Please note that all values here are machine-learned estimates of the indicated method's results, not actual calculations or measurements. Some random noise has been added.

The ML-predicted r2SCAN prediction for the segregation energy per dopant atom of an interstitial N atom at an interface site in the Ni3Sb/Si(111) stack (remark: an idealized interface) is about -1.5 eV.
For an extra Ag atom between lattice sites attached to a complex of one vacancy and two Al on adjoining lattice sites in silicon (remark: all defects neutral), the interstitial-to-cluster binding energy at the ML-predicted HSE06 level of theory is 3.49 eV.
Based on ML-predicted HSE06, the binding energy (drop in energy from two distant neutral defects to one neutral pair) for Li on the Si sublattice with Hf on the Si sublattice as its nearest neighbour in Si (Fd-3m) is estimated at 3.0 eV.
The value we adopt for the ML-predicted r2SCAN best-site segregation energy of Sb on the Si sublattice at the interface between WSi2 (MoSi2 type) and Si(001) (remark: an idealized interface) is -1.0 eV.
For Zn at an interstitial site where Hf3Si2 meets Si(001) (remark: an idealized interface), we find the ML-predicted r2SCAN segregation energy to be -1.42 eV.
Note on the complex formed when a single Ti interstitial joins a cluster of four S substituted next to a vacancy in germanium: incremental binding energy (separate cluster and interstitial minus the combined complex, all neutral) with ML-predicted HSE06 is about 2.11 eV.
With ML-predicted r2SCAN, the bulk-to-interface segregation energy for a single Fe interstitial where Ni2Ge (Co2Si type) meets Ge(001) (remark: an idealized interface) is -3.0 eV.
In this work, the defect binding energy (pair and separate parts all uncharged, positive means bound) for the F interstitial next to Re substituting for Ga in zinc-blende GaSb at the ML-predicted HSE06 level is 1.6 eV.
Entry for Al-ended Ti2AlC(0001) (211 MAX structure) covered first with Cl at a dose of 8.3e14 cm^-2 and then with Co(0001) (remark: not checked against measurements): ML-predicted r2SCAN relaxed film-substrate work of separation = about 0.5 J/m².
This section concerns the nearest-neighbour pair of a single Zn interstitial and the O monovacancy in rutile TiO2, whose binding energy (drop in energy from two distant neutral defects to one neutral pair) in ML-predicted HSE06 is about -0.4 eV.
If you need the work of separation (relaxed separated slabs minus the joined interface, per unit area, with the impurity on its preferred side) for a layer of Au(111) on a substrate of B-ended NbB2(0001) (aluminium diboride structure) with 12.0 atoms of Ti per square nanometre sandwiched between them (remark: not checked against measurements), ML-predicted r2SCAN gives about 3.64 J/m².
For the neutral-pair binding energy (positive when the pair is more stable than its separate neutral parts) of the product of an extra B atom between lattice sites falling into a vacant Hf site in monoclinic HfO2, ML-predicted HSE06 yields about 9.88 eV.
For Cr(110) in contact with LiTaO3(10-10) (lithium niobate structure) across an interface containing H at a dose of 1.2e15 cm^-2 (remark: this method failed a lab check: a work of adhesion's change between two substrates), the ML-predicted r2SCAN+rVV10 relaxed adhesion energy (work per area to split the interface, minimized over which surface keeps the impurity) is 0.87 J/m².
Within ML-predicted r2SCAN+rVV10, the interfacial work of separation for CuAu(101) on TiSi2(010) (C49 structure) with 2.4e14 atoms/cm² of S between them (remark: this method has passed no lab check, and failed one on pairs that react) comes to about 1.6 J/m2.
